At the ML-DFT (r2SCAN) level, icosahedral boron arsenide (B₆As) (at 300 kelvin) shows a lattice thermal conductivity in 100 nm grains of 32.5 W/(m K). According to ML-r2SCAN+rVV10, In₅NaSe₈ (space group I4̄2m) (at 300 kelvin) has a lattice thermal conductivity in 100 nm grains of 1.15 W/(m K). According to ML-DFT (r2SCAN), ClO₃SeSm (space group P4̄2₁m) (at 300 kelvin) has a lattice thermal conductivity in 100 nm grains of 1.30 W/(m K). According to ML-DFT (r2SCAN), Dy3TaO7 (space group C2221) (at 300 K) has a lattice thermal conductivity in 100 nm grains of 2.03 W/(m K). According to ML-DFT (r2SCAN), AlGa3P4 (space group P-43m) (at 300 K) has a lattice thermal conductivity in 100 nm grains of 15.0 W/(m K). According to ML-DFT (r2SCAN), B₅F₃S₇Sr (space group Cmc2₁) (at 300 kelvin) has a lattice thermal conductivity in 100 nm grains of 1.18 W/(m K). At the ML-r2SCAN+U level, IrZrTaO6 (space group P42nm) (at 300 K) shows a lattice thermal conductivity in 100 nm grains of 5.7 W/(m K). According to ML-DFT (r2SCAN), yttrium oxyselenide (space group P3̄m1) (at 300 kelvin) has a lattice thermal conductivity in 100 nm grains of 9.5 W/(m K).